Estimated by a model fitted to DFT

4H-SiC, tantalum–vacancy defect pair (Ta(Si)–V(Si)) by ML-estimated DFT-HSE06 -> E_b (Ta(Si) (q = 0) + V(Si) (q = -2) ⇌ (Ta(Si)-V(Si)) (q = -2), > 0 is attractive) 2.02 eV
ferroelectric orthorhombic HfO2, sulfur–tin defect pair (S(O)–Sn(Hf)) by ML-predicted DFT-HSE06 (remark: shallow levels aren't counted) -> (6+/4+) CTL above the VBM 0.9 eV